| Crystal | Symmetry | Case | Method | Remark | Result |
|---|---|---|---|---|---|
| RbAs3S5 | P21/c | - | ML-r2SCAN+rVV10 | - | shear modulus μ 9.8 GPa |
| tetragonal Ni2HoSe6 | I4122 | - | ML-r2SCAN+rVV10 | without LO-TO splitting | maximum zone-center phonon frequency (no LO-TO splitting) 275 cm⁻¹ |
| Na-Hf metallic glass (36 at.% Hf, balance Na) | - | - | ML-r2SCAN meta-GGA | a learned potential made the glass | energy of formation ΔEf 0.19 eV/atom |
| Fe5Ge | P-3m1 | (0001) surface | ML-RPBE | - | RPBE adsorption energy of C 1.69 eV |
| CaP (10-10)/BaAgSb (0001), lattice match 2 | - | - | ML-r2SCAN+rVV10 with HSE06 band edges | - | valence band offset Ev(film) − Ev(substrate) -0.72 eV |
| NaTa0.25Sb0.75O3/Ba0.5Pb0.5ZrO3 on PrScO3(001) | - | - | an ML model of a dielectric-dependent hybrid + SOC | this method failed a lab check | valence band offset Ev(first layer) − Ev(second layer) -1.12 eV |
| GaAs/In0.4375Al0.0625Ga0.5P heterojunction (substrate: AlP(110)) | - | - | ML-HSE06 + SOC | this method failed a lab check | conduction band offset Ec(second layer) − Ec(first layer) -0.04 eV |
| orthorhombic V6RuRh (1 3 0) | Cmmm | - | ML-r2SCAN meta-GGA | - | E_vac − EF 4.08 eV |